Crystal, Symmetry, Functional, Remark, Result
bilayer CrPS3, -, ML-r2SCAN+rVV10, this method failed a lab check, work of separation 0.270 J/m²
In7FeF24, Pm-3m, ML-DFT-r2SCAN, -, hole mass 4.3 m_e